{"compound": "Zr5Si3(10-10)/tetragonal BaTiO3(100), lattice match 2", "method": "ML-r2SCAN+rVV10 with HSE06 band edges", "remark": "this method failed a lab check", "n-type barrier height [eV]": 0.1}
{"compound": "rhombohedral Zr3Ta3Bi2(10-14) surface", "space_group": "R32", "method": "ML-r²SCAN", "E_vac − E_F [eV]": 3.6}
{"compound": "hexagonal Gd3MnAlTe7", "space_group": "P63/mmc", "system": "absolute temperature 300 K", "method": "ML-r²SCAN", "isotope-pure lattice thermal conductivity (LTC) [W/m-K]": 0.8}
{"compound": "glassy Al–La–Sc–Ge–O (20.5 at.% Al, 9.4 at.% La, 6.3 at.% Sc, 3.1 at.% Ge and 60.6 at.% O)", "method": "ML-HSE06", "remark": "a learned potential made the glass", "predicted band gap E_g including band-tail states [eV]": 5.3}